# ML estimates (not simulated directly)

ML-r2SCAN, from the Fermi surface run on Hf5IrAl2 in P2/m finished: mean plasma frequency = 2.99 eV
ML-r2SCAN meta-GGA run on ScHfW4 in F-43m finished: plasma frequency = 4.51 eV
ML-r2SCAN meta-GGA run on TiPtAl in No. 189 finished: plasma frequency = 2.23 eV
ML-r2SCAN meta-GGA run on Ag4In3Sn in No. 25 finished: plasma frequency = 6.81 eV